ML-r²SCAN predicts that HfZrO in #107 has a cohesive energy (E<sub>coh</sub>) of 6.9 eV per atom. ML-r2SCAN+rVV10 predicts that Fd-3m C(100) on Fm-3m HoN(100) has an interfacial dipole of 2.6 eV. ML-r²SCAN predicts that La<sub>2</sub>AuMn in #51 has a figure of merit ρλ along the optimal transport axis of 15 ×10⁻¹⁶ Ω m². ML-r2SCAN+U predicts that InTi<sub>2</sub>F<sub>8</sub> in #71 has a root mean square (RMS) electron velocity on the Fermi surface of 2.1 ×10⁵ m/s. ML-r2SCAN shifted to the HSE06 gap gives ordered Mg<sub>0.2</sub>Zn<sub>0.8</sub>O in #156 a refractive index along the c axis at 589 nm of 2.0. ML-DD-r2SCANH with spin-orbit coupling gives Cs<sub>3</sub>AuSe<sub>2</sub> in #40 an E<sub>g</sub>^dir − E<sub>g</sub> (DD-r2SCANH) of 0.10 eV. ML-PBE0 gives BaSrDy4O8 in Pmc21 a ρ<sub>calc</sub> of 7.9 g/cm³. ML-r²SCAN predicts that ZnMg4N2S in P3m1 has a product of resistivity and electron mean free path along the least favourable axis of 548 ×10⁻¹⁶ Ω m².